Output of a DFT surrogate for known or invented materials.

crystal, method, remark, formation energy [eV/atom]
"a-SiAlOxNy (Si:Al = 89:11, O:N = 75:25)", ML-r2SCAN+rVV10, a learned potential made the glass, -2.42
a-Sn0.17Sb0.16Te0.67, ML-r2SCAN+rVV10, a learned potential made the glass, -0.02
a-Al0.63C0.05H0.32 (density 1.992 g/cm³), ML-r2SCAN+rVV10, a learned potential made the glass, 0.05
amorphous Si72B19Sc9 oxynitride with 38% N, ML-r2SCAN+rVV10, a learned potential made the glass, -2.17
a-Ta0.84Si0.11Ba0.05O2.37, ML-r2SCAN+rVV10, a learned potential made the glass, -3.05
a-Si0.51W0.3Ga0.19O2.205, ML-r2SCAN+rVV10, a learned potential made the glass, -2.49
a-Ta0.54Hf0.26Zr0.2O2.27, ML-r2SCAN+rVV10, a learned potential made the glass, -3.32
a-Si0.38Al0.28Hf0.26Zr0.08O1.86, ML-r2SCAN+rVV10, a learned potential made the glass, -3.26
amorphous Ta96Ti4 oxide, ML-r2SCAN+rVV10, a learned potential made the glass, -3.03
a-Li0.43Sb0.36Te0.21, ML-r2SCAN+rVV10, a learned potential made the glass, -0.46
amorphous Hf37Al35Si28 oxide, ML-r2SCAN+rVV10, a learned potential made the glass, -3.32
amorphous Ta49Bi42Fe9 oxide, ML-r2SCAN+rVV10, a learned potential made the glass, -2.40
a-Ge0.4Te0.22S0.38, ML-r2SCAN+rVV10, a learned potential made the glass, -0.12
a-As0.4Sb0.26Se0.34, ML-r2SCAN+rVV10, a learned potential made the glass, -0.01
amorphous Zr35Ta35Ca30 oxide, ML-r2SCAN+rVV10, a learned potential made the glass, -3.37
a-Si0.59Zr0.31Al0.1O1.95, ML-r2SCAN+rVV10, a learned potential made the glass, -3.17
amorphous Ge11Si18Te61Se10, ML-r2SCAN+rVV10, a learned potential made the glass, -0.02
a-Si0.31As0.69, ML-r2SCAN+rVV10, a learned potential made the glass, 0.00
a-Sn0.83In0.1Ga0.07O1.92, ML-r2SCAN+rVV10, a learned potential made the glass, -1.75
amorphous Sn56Ga32Mg6W6 oxide, ML-r2SCAN+rVV10, a learned potential made the glass, -1.90
a-Sb0.27Se0.47S0.26, ML-r2SCAN+rVV10, a learned potential made the glass, -0.07
amorphous Co0.7In0.16Mo0.06Si0.08 alloy, ML-r²SCAN, a learned potential made the glass, 0.14
a-Ge0.05Si0.09Te0.64Se0.22, ML-r2SCAN+rVV10, a learned potential made the glass, -0.01
a-Zr0.27W0.21C0.52, ML-r²SCAN, a learned potential made the glass, -0.24